These calculated values have been blurred a little, so none is exact

Task: estimate the approximate HSE06 result for a single Hf vacancy directly beside S on the O sublattice in monoclinic HfO2 (remark: S_O–v_Hf(0) can rearrange into a lower defect; S_O–v_Hf can rearrange into a lower defect).
Answer: transition level above valence band (0/-2) 3.36 eV